Bi impurity in Ti at T = 850 K by ML-r²SCAN -> ΔG$_{seg}$ at grain boundaries -0.4 eV
Ru in Al at 550 K by ML-r²SCAN -> ΔG$_{seg}$ at grain boundaries -0.5 eV
Pt impurity in Co at T = 800 K by ML-r²SCAN -> ΔG$_{seg}$ at grain boundaries -0.3 eV
Cu impurity in Au at T = 750 K by ML-r²SCAN -> ΔG$_{seg}$ at grain boundaries -0.2 eV